We used a machine-learned model to estimate what the named method would give for every value below; these are not calculations or measurements. Some random noise has been added.

Here the binding energy (drop in energy from two distant neutral defects to one neutral pair) for a pair of adjacent defects in rutile GeO2 comprising an empty Ge lattice site and Li substituting for Ge is given by ML-HSE06 as about -1.16 eV.
In the ML-r2SCAN+rVV10 description of Al(111) deposited over a sheet density of 4.8e14 B atoms per cm² on antifluorite-type Li2O(111) (remark: this method failed a lab check: a work of adhesion's change between two substrates), the impurity-modified work of separation is 0.7 J/m².
For Ce(111)/rock salt-type ZrC(001) with O at a coverage of 1.17 ML between film and substrate (remark: not checked against measurements), ML-r2SCAN gives the relaxed separation work as about 0.89 J/m2.
This section concerns the O_Si substitutional defect in the first coordination shell of vanadium substituting for Ge in SiGe, ordered as zinc blende (the real alloy is random), whose pair stabilization energy (energy saved by combining two neutral defects into a neutral complex) in ML-HSE06 is 2.7 eV.
The ML-HSE06 value of the defect-pair binding energy for the Sb_N substitutional defect with Br occupying one N site as its nearest neighbour in β-Si3N4 (remark: all defects neutral) is 0.7 eV.
For a system consisting of one Sc atom in an interstitial position in the interfacial region of IrO2/Si(110) (remark: an idealized interface), the ML-r2SCAN dopant segregation energy (positive if the dopant prefers the semiconductor interior to every interface site) is about -3.8 eV.
For the defect-defect binding energy for a pair of adjacent defects in θ-Al2O3 comprising a vacancy left by a missing O atom and a single Cu interstitial (remark: all defects neutral), the ML-HSE06 value is 3.9 eV.
The ML-HSE06 functional places the pair dissociation energy (energy needed to split the neutral pair into isolated neutral defects) for substitutional Y on the Mo site and Se at a site normally held by S side by side in monolayer MoS2 at 0.3 eV.
Entry for Co on the In sublattice and the V_Zn defect side by side in InGaZnO4 (P2/m): ML-HSE06 binding energy (energy released when two neutral defects form a neutral pair) = about 0.8 eV.
The entry for an extra Nb atom between lattice sites trapped by a cluster of four Mg substituted next to a vacancy in Ge (Fd-3m) records the ML-HSE06 neutral-interstitial binding energy as about 2.24 eV.
ML-HSE06 stepwise interstitial binding energy for interstitial Sc attached to a complex of one vacancy and four Ge on adjoining lattice sites in silicon (remark: all defects neutral): about 3.0 eV.
